We used a machine-learned model to estimate what the named method would give for every value below; these are not calculations or measurements. Some random noise has been added.

What does estimated r2SCAN+rVV10 give for the work of separation after relaxation of MgO(001) (rock salt type) coated with Mg(0001), with 10.3 Al atoms per square nanometre at the boundary (remark: this method failed a lab check: a work of adhesion's change between two substrates)? 0.5 J m-2.
When W(110)/ZrN(001) (rock salt type) with F at 1/3 monolayer coverage between film and substrate (remark: this method has passed no lab check, and failed one on pairs that react) is treated with estimated r2SCAN+rVV10, the relaxed film-substrate work of separation is 1.10 J m-2.
In the estimated r2SCAN+rVV10 description of a film of Ag(111) on N-ended Ta2N(11-21) (ε-Fe2N type) with an amount of P equivalent to 0.60 ML at the interface (remark: this method has passed no lab check, and failed one on pairs that react), the separation energy per unit area (after relaxation, impurity kept on the side that minimizes the energy) is about 1.1 J m-2.
If you need the relaxed work of adhesion for NiAl(110) deposited over 8.8 atoms of F per square nanometre on Ta2C(01-12) (anti-CdI2 type) (remark: not checked against measurements), estimated r²SCAN gives 0.7 J m-2.
Question: For the In(101)/N-ended TaN(0001) (tungsten carbide structure) junction incorporating a sheet density of 7.5e14 Cr atoms per cm² (remark: this method has passed no lab check, and failed one on pairs that react), what is the relaxed interfacial work of separation in estimated r2SCAN+rVV10? Answer: about 2.72 J m-2.
Estimated r²SCAN predicts the work of separation after relaxation for a layer of W(110) on a substrate of Hf-ended SrHfO3(101) (orthorhombic perovskite type) with 0.11 ML of Mn sandwiched between them (remark: not checked against measurements) to be 1.9 J m-2.
Property: work of adhesion (energy per area to part the interface into relaxed surfaces, leaving the impurity where the energy is lower); system: Ti-ended Ti5Si3(10-11) (Mn5Si3 type) covered first with O at an areal density of 13.9 nm^-2 and then with Ir(111) (remark: this method has passed no lab check, and failed one on pairs that react); estimated r2SCAN+rVV10 value: 1.77 J m-2.
Density functional theory with estimated r²SCAN puts the work of separation after relaxation for Ti(0001) deposited over a sheet density of 5.3e14 B atoms per cm² on Ga-ended Ti2GaC(0001) (211 MAX type) (remark: not checked against measurements) at about 3.24 J m-2.
This section concerns Au(111) deposited over H at a dose of 1.2e15 cm^-2 on NaF(001) (rock salt type) (remark: not checked against measurements), whose work of separation (relaxed separated slabs minus the joined interface, per unit area, with the impurity on its preferred side) in estimated r²SCAN is 0.1 J m-2.
